Approximate values from a learned model for materials that may not exist (not calculations)

formula & symmetry & case & functional & remark & result \\
\hline
pyrochlore In2Ge2O7 & - & Sm on In's site, in the growth that favours it most & ML-r2SCAN with HSE06 band edges & further charges may be stable & defect formation enthalpy with the Fermi energy at midgap 0.41 eV \\
indium monosulfide & P63/mmc & V_S, under the most favorable growth conditions for the defect & ML-r2SCAN+rVV10 with HSE06 band edges & further charges may be stable & defect formation enthalpy with the Fermi energy at midgap 1.18 eV \\
Ca6HfO8 (calcium hafnium oxide) & Fm-3m & O_i, under the most favorable growth conditions for the defect & ML-r2SCAN with HSE06 band edges & further charges may be stable & defect formation enthalpy with the Fermi energy at midgap 2.04 eV \\
CdGa4P4S & R3m & In_Ga, under the most favorable growth conditions for the defect & ML-r2SCAN with HSE06 band edges & further charges may be stable & defect formation enthalpy with the Fermi energy at midgap 0.09 eV \\
Cu2 S4 Zn3 & No. 115 & holmium substituting for copper & an ML model of the study of a defect (r2SCAN, against HSE06's band edges) & further charges may be stable & defect formation energy at mid-gap under the most favorable growth conditions 2.88 eV \\
ruthenium diphosphide & P21/c & O_P, under the most favorable growth conditions for the defect & ML-r2SCAN with HSE06 band edges & further charges may be stable & defect formation enthalpy with the Fermi energy at midgap 1.87 eV \\
LiFeTe2 & Pc & Ce on Li's site, in the growth that favours it most & ML-r2SCAN with HSE06 band edges & further charges may be stable & defect formation enthalpy with the Fermi energy at midgap 1.79 eV \\
Ge2OS & P21/m & V_S, under the most favorable growth conditions for the defect & ML-r2SCAN+rVV10 with HSE06 band edges & further charges may be stable & defect formation enthalpy with the Fermi energy at midgap 1.80 eV \\
Cu3AuTe2 & I4132 & Ce on Cu's site, in the growth that favours it most & ML-r2SCAN with HSE06 band edges & further charges may be stable & defect formation enthalpy with the Fermi energy at midgap 2.46 eV \\
Cd4Se3S & Pmn21 & Li_i & an ML model of the study of a defect (r2SCAN, against HSE06's band edges) & further charges may be stable & defect formation energy at mid-gap under the most favorable growth conditions -0.27 eV \\
calcium silicon nitride & Pbca & Cu_Ca, under the most favorable growth conditions for the defect & ML-r2SCAN with HSE06 band edges & further charges may be stable & defect formation enthalpy with the Fermi energy at midgap 1.14 eV \\
In4GeS4 & Pa-3 & F_S & an ML model of the study of a defect (r2SCAN, against HSE06's band edges) & further charges may be stable & defect formation energy at mid-gap under the most favorable growth conditions 0.37 eV \\
Cu2MgSiSe4 & Pmn21 & O on Se's site, in the growth that favours it most & ML-r2SCAN with HSE06 band edges & further charges may be stable & defect formation enthalpy with the Fermi energy at midgap 1.71 eV \\
RbScTeS & R-3m & V_Rb, under the most favorable growth conditions for the defect & ML-r2SCAN+rVV10 with HSE06 band edges & further charges may be stable & defect formation enthalpy with the Fermi energy at midgap -0.18 eV \\
La3GaO6 (lanthanum gallium oxide) & Cmc21 & Zr_La, under the most favorable growth conditions for the defect & ML-r2SCAN with HSE06 band edges & further charges may be stable & defect formation enthalpy with the Fermi energy at midgap 0.50 eV \\
barium fluoride & Fm-3m & K_Ba, under the most favorable growth conditions for the defect & ML-r2SCAN with HSE06 band edges & further charges may be stable & defect formation enthalpy with the Fermi energy at midgap -1.50 eV \\
BaLaGaO4 & P212121 & K on Ba's site, in the growth that favours it most & ML-r2SCAN with HSE06 band edges & further charges may be stable & defect formation enthalpy with the Fermi energy at midgap -0.51 eV \\
B4As3P & I-42m & H_i & an ML model of the study of a defect (r2SCAN, against HSE06's band edges) & further charges may be stable & defect formation energy at mid-gap under the most favorable growth conditions 3.11 eV \\
copper scandium oxide & P63/mmc & Ti_Sc, under the most favorable growth conditions for the defect & ML-r2SCAN with HSE06 band edges & further charges may be stable & defect formation enthalpy with the Fermi energy at midgap 1.28 eV \\
K3La3CeS8 (potassium lanthanum cerium sulfide) & R-3m & V_K, under the most favorable growth conditions for the defect & ML-r2SCAN+rVV10 with HSE06 band edges & further charges may be stable & defect formation enthalpy with the Fermi energy at midgap 0.89 eV \\
GeSe2 & Fdd2 & In on Ge's site, in the growth that favours it most & ML-r2SCAN+rVV10 with HSE06 band edges & further charges may be stable & defect formation enthalpy with the Fermi energy at midgap 0.53 eV \\
BaBiO2(NO3) & Cm & Se on N's site & an ML model of the study of a defect (r2SCAN, against HSE06's band edges, with one trapped carrier's self-interaction removed) & further charges may be stable & defect formation energy at mid-gap under the most favorable growth conditions 1.62 eV \\
Al14TeSe23 & P21 & Be_Al & an ML model of the study of a defect (r2SCAN+rVV10, against HSE06's band edges, with one trapped carrier's self-interaction removed) & further charges may be stable & defect formation energy at mid-gap under the most favorable growth conditions 0.31 eV \\
zirconium disulfide & P-3m1 & F_S, under the most favorable growth conditions for the defect & ML-r2SCAN+rVV10 with HSE06 band edges & further charges may be stable & defect formation enthalpy with the Fermi energy at midgap 0.23 eV \\